## Ca0.5Pb0.5Zr0.5Sn0.5O3/SrHfO3 heterojunction grown on LSAT(001)
an ML model of a dielectric-dependent hybrid with spin–orbit coupling results
remark: this method failed a lab check
valence band step from SrHfO3 to Ca0.5Pb0.5Zr0.5Sn0.5O3: 1.42 eV